Estimated by a model fitted to DFT

platinum monogermanide (101) [Pnma]/titanium disulfide (0001) [P-3m1] junction | estimated r²SCAN+rVV10 (remark: this method failed a lab check: work of separation) | interface separation energy: 0.8 J/m²
P63/mmc ZrNi3(10-10) on Fm-3m Ag(111) | estimated r²SCAN+rVV10 | interface separation energy: 3 J/m²
nickel monoaluminide (110)/barium fluoride (111) | estimated r²SCAN+rVV10 (remark: this method failed a lab check: a work of adhesion's change between two substrates) | work of interfacial separation per unit area: 0.7 J/m²
Nb3Au (100) [Pm-3n]/indium monotelluride (111) [Fm-3m] junction | estimated r²SCAN+rVV10 | interface separation energy: 2.6 J/m²
Pm-3m YbHg(111) on P42/mnm CoGa3(111) | estimated r²SCAN+rVV10 | interface separation energy: 2.2 J/m²
iridium monosilicide (101) [Pnma]/Gd2BiO2 (001) [I4/mmm] junction | estimated r²SCAN+rVV10 | interface separation energy: 2.8 J/m²
TmTl (110) [Pm-3m]/zinc germanium phosphide (100) [I-42d] junction | estimated r²SCAN+rVV10 (remark: this method failed a lab check: work of separation) | interface separation energy: 2 J/m²
Imma BaAg2(011) on P63/mmc Tc(10-10) | estimated r²SCAN+rVV10 | interface separation energy: 2.3 J/m²
NdGa2 (0001) [P6/mmm]/iron palladium (101) [P4/mmm] junction | estimated r²SCAN+rVV10 | interface separation energy: 3.1 J/m²
chrome carbide (101) [Pnma]/dimolybdenum boride (211) [I4/mcm] junction | estimated r²SCAN+rVV10 | interface separation energy: 5.3 J/m²
scandium digermanide (021) [Cmcm]/ZrRh3 (110) [Pm-3m] junction | estimated r²SCAN+rVV10 | interface separation energy: 4.1 J/m²
PdCu3 (110) [Pm-3m]/LiPd (0001) [P-6m2] junction | estimated r²SCAN+rVV10 | interface separation energy: 2.8 J/m²
aluminum (100) [Fm-3m]/Sc5Si3 (0001) [P6_3/mcm] junction | estimated r²SCAN+rVV10 | interface separation energy: 2.5 J/m²
Ti8C5 (01-12) [R-3m]/tantalum nitride (100) [Fm-3m] junction | estimated r²SCAN+rVV10 | interface separation energy: 4.7 J/m²
titanium ditelluride (0001) [P-3m1]/cobalt (100) [Fm-3m] junction | estimated r²SCAN+rVV10 | interface separation energy: 1.3 J/m²
FeNi3 (111) [Pm-3m]/indium phosphide (111)B [F-43m] junction | estimated r²SCAN+rVV10 (remark: this method failed a lab check: work of separation) | interface separation energy: 2.8 J/m²
P63/mmc Nb2AlC(0001) on F-43m TbNiSb(100) | estimated r²SCAN+rVV10 (remark: this method failed a lab check: work of separation) | interface separation energy: 3.2 J/m²
calcium cyanamide (01-12) [R-3m]/magnesium germanium nitride (010) [Pna2_1] junction | estimated r²SCAN+rVV10 | interface separation energy: 0.9 J/m²
aluminum (100) [Fm-3m]/LiGa (110) [Fd-3m] junction | estimated r²SCAN+rVV10 | interface separation energy: 1.4 J/m²
scandium nitride (100) [Fm-3m]/rubidium auride (110) [Pm-3m] junction | estimated r²SCAN+rVV10 | interface separation energy: 0.6 J/m²
nickel monosilicide (011) [Pnma]/cadmium diphosphide (010) [Pna2_1] junction | estimated r²SCAN+rVV10 (remark: this method failed a lab check: work of separation) | interface separation energy: 1.1 J/m²
P-6m2 WC(10-11) on Pnma NiSi(011) | estimated r²SCAN+rVV10 | interface separation energy: 3.7 J/m²
scandium monoselenide (100) [Fm-3m]/cadmium tin arsenide (100) [I-42d] junction | estimated r²SCAN+rVV10 (remark: this method failed a lab check: work of separation) | interface separation energy: 0.7 J/m²
strontium nitride iodide (10-14) [R-3m]/boron subarsenide (10-11) [R-3m] junction | estimated r²SCAN+rVV10 | interface separation energy: 0.7 J/m²